Surrogate-model predictions

Calculations on a nearest-neighbor pair of a Cd_Si substitution and a barium atom occupying a silicon site in orthorhombic Si2N2O with ML-HSE06 (remark: shallow levels aren't counted) yield a ε(+1/0) above the valence band maximum of 0.59 eV.
Calculations on P substituting for Be adjacent to Y at a site normally held by Be in wurtzite BeO with ML-predicted HSE06 (remark: shallow levels aren't counted) yield a transition level above valence band (+4/+2) of 2.54 eV.
Calculations on Li on the Ga sublattice and Lu at a site normally held by Ga on neighbouring sites in β-Ga2O3 with ML-estimated HSE06 (remark: shallow levels aren't counted) yield a +1/0 thermodynamic level (from VBM) of 0.98 eV.
With estimated HSE06, we obtain for substitutional Ge on the Si site and As occupying one O site side by side in α-quartz SiO2 (remark: shallow levels aren't counted) a ε(+1/0) above the valence band maximum of 2.7 eV.
With surrogate HSE06, we obtain for Zn occupying one Zr site immediately neighbouring a vacancy left by a missing O atom in monoclinic ZrO2 (remark: shallow levels aren't counted) a thermodynamic +2/0 level above the valence band of 0.89 eV.
With ML-HSE06, we obtain for a single Nb atom replacing Sn directly beside the P-on-Sn substitution in litharge-type SnO (remark: shallow levels aren't counted) a ε(+2/0) above the valence band maximum of 0.23 eV.
With surrogate HSE06, we obtain for a complex of scandium in place of one zinc atom and tungsten on the zinc site in crystalline InGaZnO4, with Ga and Zn ordered in rows (remark: shallow levels aren't counted) a thermodynamic charge transition level (+2/+1) from the valence band of 2.9 eV.
With ML-predicted HSE06, we obtain for the Mo_Hf substitutional defect directly beside As substituting for O in monoclinic HfO2 (space group P21/c) (remark: shallow levels aren't counted) a ε(+5/+3) above the valence band maximum of 1.6 eV.
With estimated DFT-HSE06, we obtain for a Ti atom occupying a La lattice site next to interstitial vanadium in rhombohedral perovskite AlLaO3 (remark: shallow levels aren't counted) a transition level above valence band (+2/+1) of 3.26 eV.
With ML-HSE06, we obtain for a fluorine interstitial beside boron substituting for carbon in 4H-SiC (space group P63mc) (remark: shallow levels aren't counted) a ε(0/-2) − E_V of 2.07 eV.
Calculations on S on O's site next to a vacancy of In in bixbyite In2O3 with estimated HSE06 (remark: shallow levels aren't counted) yield a thermodynamic charge transition level (+2/+1) from the valence band of 1.9 eV.
With ML-estimated HSE06, we obtain for an empty Si lattice site directly beside a single Cr interstitial in β-Si3N4 (remark: shallow levels aren't counted) a thermodynamic +2/+1 level above the valence band of 0.76 eV.
With ML-predicted HSE06, we obtain for As substituting for O paired with the Nb_Ti substitutional defect at nearest-neighbour distance in tetragonal SrTiO3 (remark: shallow levels aren't counted) a +8/+6 ionization level above the VBM of 0.77 eV.
Calculations on Si at a site normally held by Ca paired with the La_Ca substitutional defect at nearest-neighbour distance in fluorite CaF2 with ML-HSE06 (remark: shallow levels aren't counted) yield a -1/-2 thermodynamic level (from VBM) of 9.06 eV.
With ML-predicted HSE06, we obtain for Ga in place of one Y atom next to a Te_O substitution in cubic Y2O3 (space group Ia-3) (remark: shallow levels aren't counted) a transition level above valence band (0/-2) of 5.07 eV.
With ML-estimated HSE06, we obtain for a complex of P on the Si site and a Mn interstitial in hafnon, HfSiO4 (remark: shallow levels aren't counted) an energy of the +1/0 transition above the valence band top of 5.01 eV.
With ML-estimated HSE06, we obtain for the In_Mo-Mg_Mo complex in 2H-MoS2 (space group P63/mmc) (remark: shallow levels aren't counted) an energy of the -1/-2 transition above the valence band top of 0.46 eV.
With surrogate HSE06, we obtain for an interstitial N atom paired with an interstitial Fe atom at nearest-neighbour distance in diamond (remark: shallow levels aren't counted) a +1/0 charge-state transition energy above the VBM of 2.63 eV.
Calculations on a N_i interstitial beside In replacing a Mg atom in MgO (space group Fm-3m) with ML-HSE06 (remark: shallow levels aren't counted) yield a ε(0/-1) − E_V of 6.27 eV.
Calculations on a nearest-neighbor pair of a Cl atom occupying an As site and C in place of one As atom in zinc-blende GaAs with estimated HSE06 (remark: shallow levels aren't counted) yield a E(0/-1) − E_VBM of 1.21 eV.
With surrogate HSE06, we obtain for Li occupying one Al site as a nearest neighbour of Mn occupying one Al site in wurtzite AlN (remark: shallow levels aren't counted) a thermodynamic +1/0 level above the valence band of 0.75 eV.
With ML-estimated HSE06, we obtain for an Ag_Si substitution paired with a V_Si vacancy in silicon (remark: shallow levels aren't counted) a +1/0 ionization level above the VBM of 0.14 eV.
Calculations on a complex of a Ga atom occupying a W site and Ta substituting for W in 2H-WSe2 with ML-estimated HSE06 (remark: shallow levels aren't counted) yield a (-2/-3) level measured from the valence band maximum of 1.01 eV.
With ML-estimated HSE06, we obtain for one Cu atom in place of a host Zn atom directly beside one Be atom in place of a host Zn atom in wurtzite ZnO (space group P63mc) (remark: shallow levels aren't counted) a +1/0 ionization level above the VBM of 0.2 eV.